Neural-network predictions for real and hypothetical materials

Na (110) bonded to HfC (001) (rock salt type) was studied in ML-r2SCAN+rVV10, where its spacing equals 2.60 Å.

Within ML-DD-RSH-CAM, Te_i in InAlTe3 (No. 167) (remark: further charges may be stable) is found to have a transition level below conduction band (0/-1) of 0.24 eV.

Rh3Dy2S2 (No. 227) was studied in ML-r2SCAN, where its mean sound speed equals 2.62 km/s.

Within ML-r2SCAN+U, ScMnInNiO6 (No. 14) is found to have a highest phonon frequency of 714 cm-1.

Sb2Rh4Ge3B (No. 115) was studied in ML-r2SCAN, where its daylight through a 10 nm film equals 21.3 %.

Within ML-r2SCAN with spin–orbit coupling, Be2AlSbTe2 (No. 36) is found to have a valence spin splitting coefficient α of 0.1699 eV Å.

S_Te in Ba6TeS5 (No. 12) (at the allowed chemical potentials that minimize its formation energy) was studied in ML-r2SCAN+rVV10 with HSE06 band edges (remark: further charges may be stable), where its formation energy with Fermi level at valence band top (charge 0) equals 0.01 eV.

Ir_Mg in MgCd2Se3 (No. 44) (at the allowed chemical potentials that minimize its formation energy) was studied in ML-r2SCAN+rVV10 with HSE06 band edges (remark: further charges may be stable), where its formation energy with Fermi level at valence band top (charge 0) equals 1.82 eV.

Within ML-r2SCAN and r2SCAN+rVV10, RbAlBr4 (No. 13) is found to have an electronic polarisability of 18.4 Å³ per formula unit.

Within ML-r2SCAN+rVV10, CrPSeS3 (No. 12) (temp. 300 K) is found to have a heat capacity weighted anharmonic linewidth percent of frequency of 0.85.

Within ML-r2SCAN, Rb4ZrV27Se4S3 (No. 121) is found to have a states at Fermi level of 0.66 per eV per atom.

Within ML-r2SCAN, In2Pd4MgGe3 (No. 115) is found to have a resistivity times mean free path along worst axis of 17.2 ×10⁻¹⁶ Ω m².